Estimates from a network trained on simulations (not simulated directly):

[ML-r²SCAN] Ba2Cu(TaO4)2 [C2/m, monoclinic]: effective mass (holes) = 5.7 m_e
[ML-r²SCAN] Li2NpS3 [Cmmm]: effective mass (holes) = 3.00 m_e
[ML-r2SCAN+rVV10] HP15 [P-1, triclinic]: effective mass (holes) = 1.44 m_e
[ML-r²SCAN] Y6Ge3S14 [P3, trigonal]: effective mass (holes) = 4.4 m_e
[ML-r2SCAN+rVV10] C19H13CoNO5 [C2/c, monoclinic]: effective mass (holes) = 16.0 m_e
[ML-r2SCAN+rVV10] Cu2ZnGeTeS3 [Cm, monoclinic]: effective mass (holes) = 0.62 m_e
[ML-r²SCAN] RbBaPaO4 [I4mm, tetragonal]: effective mass (holes) = 1.92 m_e
[ML-r²SCAN] SrAg2V4O12 [P4/nbm, tetragonal]: effective mass (holes) = 5.0 m_e
[ML-r2SCAN+rVV10] Mn2HSBr [I4mm]: effective mass (holes) = 1.94 m_e
[ML-r2SCAN+rVV10] C4H2Cl2O2 [P21/c, monoclinic]: effective mass (holes) = 5.0 m_e
[ML-r2SCAN+U] NiSnF4 [P-1, triclinic]: effective mass (holes) = 2.40 m_e
[ML-r2SCAN+rVV10] PaI2Cl [Immm]: effective mass (holes) = 4.9 m_e
[ML-r²SCAN] Sr3Sn2 [P43212, tetragonal]: effective mass (holes) = 1.41 m_e
[ML-r2SCAN+U] Fr3Mn4Tl9O16 [Cm, monoclinic]: effective mass (holes) = 5.7 m_e
[ML-r2SCAN+rVV10] CuGaTeMn [I212121]: effective mass (holes) = 0.71 m_e
[ML-r2SCAN+U] NaLuFeO3 [Pmm2, orthorhombic]: effective mass (holes) = 6.9 m_e
[ML-r²SCAN] Tl4SrP5O15Cl [P4, tetragonal]: effective mass (holes) = 3.11 m_e
[ML-r2SCAN+rVV10] Ce2Sn4Pd6S45 [I-42m, tetragonal]: effective mass (holes) = 6.0 m_e
[ML-r2SCAN+rVV10] Mg2Mn2Ge9Pb3Se16 [P21]: effective mass (holes) = 1.02 m_e
[ML-r2SCAN+rVV10] MgMnTe2 [R3m, rhombohedral]: effective mass (holes) = 1.20 m_e
[ML-r²SCAN] Sr(BF4)2 (strontium tetrafluoroborate) [C2/m, monoclinic]: effective mass (holes) = 11.0 m_e
[ML-r2SCAN+rVV10] Pr3Y3SeBr14O [P4mm, tetragonal]: effective mass (holes) = 2.87 m_e
[ML-r²SCAN] Bi3RhO6 [P2/m, monoclinic]: effective mass (holes) = 1.81 m_e
[ML-r²SCAN] KVN2 [Fd-3m, cubic]: effective mass (holes) = 0.51 m_e
[an ML model of a calculation of effective masses (r2SCAN on HSE06's structure, without spin-orbit coupling)] eulytine-type bismuth orthogermanate: average hole effective mass = 2.52 m_e
[ML-r2SCAN+rVV10] C6H5Cl3KNO5Ru [P-1, triclinic]: effective mass (holes) = 20.3 m_e
[ML-r2SCAN+rVV10] RbKCa2As2 [P4mm, tetragonal]: effective mass (holes) = 3.06 m_e
[ML-r2SCAN+U] MnReSbO7 [P-3, trigonal]: effective mass (holes) = 9.1 m_e
[ML-r²SCAN] NaTaSi3Sb2O12 [Pc, monoclinic]: effective mass (holes) = 3.5 m_e
[ML-r2SCAN+rVV10] GdBi3Te6 [P2/c, monoclinic]: effective mass (holes) = 0.68 m_e
[ML-r²SCAN] Cs3Li6GeH9O11 [P-1]: effective mass (holes) = 17.8 m_e
[ML-r²SCAN] Li2Sc4SbAsO12 [Pna21, orthorhombic]: effective mass (holes) = 6.4 m_e